Please note that all values here are machine-learned estimates of the indicated method's results, not actual calculations or measurements. Some random noise has been added.

Estimated HSE06 puts the interstitial binding energy (relative to the existing neutral cluster and a distant neutral interstitial, positive if bound) for a vacancy decorated with four S on adjacent substitutional sites in Si after capturing a single Ta interstitial at 0.84 eV.
Our estimated HSE06 estimate of the interstitial trapping energy (energy before capture minus energy after, neutral charge states throughout) for the H_i defect held at a monovacancy with four Zn substituted in its first shell in Si is 2.28 eV.
Note on the Al interstitial paired with C occupying one Cu site at nearest-neighbour distance in Cu2O (remark: all defects neutral): defect-pair binding energy with estimated HSE06 is 1.4 eV.
Here the energy of segregation (dopant at the optimal interface site minus dopant in the semiconductor) for amorphous Al2Ti2O7 on Si(001) with substitutional Be at the interface (remark: an idealized interface; a learned potential made the glass) is given by estimated r2SCAN as -0.8 eV.
If estimated r2SCAN+rVV10 is used for Zn(0001) in contact with Ti-ended Ti2AlC(0001) (211 MAX structure) across an interface containing a sheet density of 8.9e14 H atoms per cm² (remark: this method has passed no lab check, and failed one on pairs that react), the resulting interfacial work of separation (both surfaces relaxed, impurity retained by the one that binds it more strongly) is 1.4 J/m².
The table lists the estimated HSE06 binding energy (drop in energy from two distant neutral defects to one neutral pair) for one H atom in an interstitial position paired with Cd at a site normally held by Ge at nearest-neighbour distance in Ge (Fd-3m) as 1.90 eV.
System: an overlayer of Cd(0001) on tetragonal zirconia-type ZrO2(101) with 4.4 atoms of N per square nanometre at the buried interface (remark: not checked against measurements); functional: estimated r2SCAN; separation energy per unit area (after relaxation, impurity kept on the side that minimizes the energy): 0.5 J/m².
